Estimates for ideal, clean interfaces

crystal	theory	remark	result
hexagonal Re (10-10)/cubic Ge (100)	ML-r2SCAN+rVV10	this method failed a lab check: work of separation	work of separation (WoS) 3.14 J/m2
Pnma IrGe(101) on F-43m InP(111)B	ML-r2SCAN+rVV10	this method failed a lab check: work of separation	work of separation (WoS) 2.2 J/m2
monoclinic TaAs2 (10-1)/tetragonal TaRu (101)	ML-r2SCAN+rVV10	-	work of separation (WoS) 2.69 J/m2
R-3c Ni3C(11-23) on P63/mmc Zn(0001)	ML-r2SCAN+rVV10	-	work of separation (WoS) 2.8 J/m2
orthorhombic SrNbO3 (010)/hexagonal Nb2GaC (0001)	ML-r2SCAN+rVV10	-	work of separation (WoS) 2.94 J/m2
Ca(001) on Mo2N(001) (anti-anatase structure)	ML-r2SCAN+rVV10	this method has passed no lab check, and failed one on pairs that react	interfacial cleavage energy 1.76 J/m2
Fm-3m Pt(111) on R-3m RbYS2(10-14)	ML-r2SCAN+rVV10	this method failed a lab check: work of separation	work of separation (WoS) 1.32 J/m2
tetragonal Zr2Ni (110)/orthorhombic AlGaN2 (010) [wurtzite (10-10)]	ML-r2SCAN+rVV10	this method failed a lab check: work of separation	work of separation (WoS) 3.17 J/m2
Fm-3m Ca(110) on F-43m SiC(110)	ML-r2SCAN+rVV10	this method failed a lab check: work of separation	work of separation (WoS) 2.09 J/m2
tetragonal Gd2BiO2 (001)/cubic CaO (100)	ML-r2SCAN+rVV10	this method failed a lab check: work of separation	work of separation (WoS) 0.77 J/m2
trigonal Ta2N (0001)/orthorhombic Ga (001)	ML-r2SCAN+rVV10	-	work of separation (WoS) 3.62 J/m2
cubic ThN (111)/cubic Cs (110)	ML-r2SCAN+rVV10	-	work of separation (WoS) 0.8 J/m2
cubic HoRh (110)/trigonal CdAs2O6 (10-10)	ML-r2SCAN+rVV10	this method failed a lab check: work of separation	work of separation (WoS) 3.72 J/m2
P-62m Pd2Si(0001) on P63/mmc Hf(0001)	ML-r2SCAN+rVV10	-	work of separation (WoS) 4.45 J/m2
hexagonal Co (10-11)/hexagonal Zr (0001)	ML-r2SCAN+rVV10	-	work of separation (WoS) 4.48 J/m2
P6/mmm MgB2(10-11) on Pm-3n V3Sb(110)	ML-r2SCAN+rVV10	-	work of separation (WoS) 4.44 J/m2